* Pd(001)/ZrC(001) (rock salt structure) interface: ML-r2SCAN+rVV10 (remark: this method failed a lab check) work of separation 3.35 J/m²
* Os(0001)/MoSi$_2$(101) (molybdenum disilicide structure) interface: ML-r2SCAN+rVV10 (remark: this method failed a lab check) work of separation 4.65 J/m²
* V(110) on AlF3(11−20) (rhombohedral trifluoride structure): ML-r2SCAN+rVV10 (remark: this method failed a lab check) work of separation 1.05 J/m²
* CoAl(110)/PdSi(011) (MnP structure) interface: ML-r2SCAN+rVV10 (remark: this method failed a lab check) work of separation 3.00 J/m²
* CuAu(101)/B-ended Mo$_2$B(001) (CuAl2 structure) interface: ML-r2SCAN+rVV10 (remark: this method failed a lab check) work of separation 3.00 J/m²
* Cr(110)/LiGaO$_2$(100) (β-NaFeO2 structure) interface: ML-r2SCAN+rVV10 (remark: this method failed a lab check) work of separation 2.43 J/m²
* NiAl(110) on MgTiO3(0001) (ilmenite structure): ML-r2SCAN+rVV10 (remark: this method failed a lab check) work of separation 0.93 J/m²
* Cu(001)/YB$_2$(10$\bar{1}$1) (aluminium diboride structure) interface: ML-r2SCAN+rVV10 (remark: this method failed a lab check) work of separation 2.83 J/m²
* Pd(001)/Y$_2$Si$_2$O$_7$(110) (thortveitite structure) interface: ML-r2SCAN+rVV10 (remark: this method failed a lab check) work of separation 1.15 J/m²
* Sn(100)/LiGaO$_2$(100) (β-NaFeO2 structure) interface: ML-r2SCAN+rVV10 (remark: this method failed a lab check) work of separation 1.17 J/m²
* W(110)/B-ended Ta$_2$B(001) (CuAl2 structure) interface: ML-r2SCAN+rVV10 (remark: this method failed a lab check) work of separation 5.73 J/m²
* CuAu(101)/BaO-ended BaTiO$_3$(001) (cubic perovskite structure) interface: ML-r2SCAN+rVV10 (remark: this method failed a lab check) work of separation 0.64 J/m²
* La(001) on LiCl(001) (rock salt structure): ML-r2SCAN+rVV10 (remark: this method failed a lab check) work of separation 0.39 J/m²
* Ti(0001) on PdCoO2(01−12) (delafossite structure): ML-r2SCAN+rVV10 (remark: this method failed a lab check) work of separation 5.10 J/m²
* Be(0001) on Mo-ended Mo2B(001) (CuAl2 structure): ML-r2SCAN+rVV10 (remark: this method failed a lab check) work of separation 4.53 J/m²
* CoAl(110) on Y2O3(110) (bixbyite structure): ML-r2SCAN+rVV10 (remark: this method failed a lab check) work of separation 1.31 J/m²
* Co(0001) on TiSi-ended Ti5Si3(0001) (Mn5Si3 structure): ML-r2SCAN+rVV10 (remark: this method failed a lab check) work of separation 3.90 J/m²
* W(110)/Ca-ended CaSnO$_3$(010) (orthorhombic perovskite structure) interface: ML-r2SCAN+rVV10 (remark: this method failed a lab check) work of separation 1.44 J/m²
* TiN(001)/MgCO$_3$(10$\bar{1}$4) (calcite structure) interface: ML-r2SCAN+rVV10 (remark: this method failed a lab check) work of separation 0.52 J/m²
* Pt(111)/B$_2$O$_3$(01$\bar{1}$1) (trigonal boria structure) interface: ML-r2SCAN+rVV10 (remark: this method failed a lab check) work of separation 0.41 J/m²
* NiAl(110)/RuO$_2$(100) (rutile structure) interface: ML-r2SCAN+rVV10 (remark: this method failed a lab check) work of separation 2.95 J/m²
* Ce(001) on ThO2(111) (fluorite structure): ML-r2SCAN+rVV10 (remark: this method failed a lab check) work of separation 1.22 J/m²
* Zn(0001)/Ti$_5$Si$_3$(10$\bar{1}$0) (Mn5Si3 structure) interface: ML-r2SCAN+rVV10 (remark: this method failed a lab check) work of separation 2.32 J/m²
* Sc(0001) on YTaO4(−111) (M′-fergusonite structure): ML-r2SCAN+rVV10 (remark: this method failed a lab check) work of separation 2.20 J/m²